Crystal	Symmetry	System	Method	Result
Ta$_{2}$CuSn	P4/mmm, no. 123	-	ML-r2SCAN meta-GGA	luminous transmittance T$_{lum}$ for a 10 nm thin film 26.8 %
NaLiCdGeO$_{4}$	Pc, no. 7	at 300 kelvin	ML-r2SCAN meta-GGA	100 × τ$_{4ph}$⁻¹/τ$_{total}$⁻¹ for heat-carrying modes 9.5
Pd$_{3}$Mo$_{3}$B$_{4}$	Amm2, no. 38	-	ML-r2SCAN meta-GGA	ε$_{2}$ at 1.5 eV excluding the intraband (Drude) term 33.4
Sc2Rh3Ir3	Pmmm	-	ML-r2SCAN meta-GGA	Ranganathan–Ostoja-Starzewski anisotropy index 0.65